Properties predicted by machine learning for materials that may not exist

| formula | symmetry | functional | rms Fermi velocity [×10⁵ m/s] |
|---|---|---|---|
| La₂CoPdN | P4/mmm, No. 123 | ML-r2SCAN | 4.36 |
| Y₄Yb₂O | I4/mmm, No. 139 | ML-r2SCAN | 1.67 |
| HfNbSi | P-62m, No. 189 | ML-r2SCAN | 2.82 |
| Mg₂SiNiGePd | Ibam, No. 72 | ML-r2SCAN | 5.35 |
| LaMn₂NbAl₂Fe₂ | Pmmn, No. 59 | ML-r2SCAN | 2.15 |
| Pd₆Au₃Sn | P2₁/m, No. 11 | ML-r2SCAN | 5.55 |
| LaPdAuAl₂ | P4/nmm, No. 129 | ML-r2SCAN | 4.91 |
| V₂GaBi | Pmmn, No. 59 | ML-r2SCAN | 3.02 |
| Sc₃Ir₁₂Ga | P4/mmm, No. 123 | ML-r2SCAN | 3.27 |
| YMn₂Ge₂ | I4/mmm, No. 139 | ML-r2SCAN | 2.52 |
| TlSr₂BaCu₂O₇ | P4/mmm, No. 123 | ML-r2SCAN | 3.87 |
| TaNiP₂ | Cm, No. 8 | ML-r2SCAN | 3.65 |
| La₆RhPdIn | P312, No. 149 | ML-r2SCAN | 2.25 |
| Ca₂SmHfN₄ | P2/m, No. 10 | ML-r2SCAN | 2.96 |
| Y3In4Al4 | Immm | ML-r2SCAN | 5.54 |
| La₃BiGa | P-3m1, No. 164 | ML-r2SCAN | 2.80 |